| Formula | Space group | Functional | Remark | Result |
|---|---|---|---|---|
| CuZn(110) on NaF(110) (rock salt structure) | - | ML-r²SCAN+rVV10 | this method failed a lab check | contact angle 131 degrees |
| Ti2Ni2In | P4/mbm | ML-DFT-r2SCAN | - | widest phonon gap 3 cm-1 |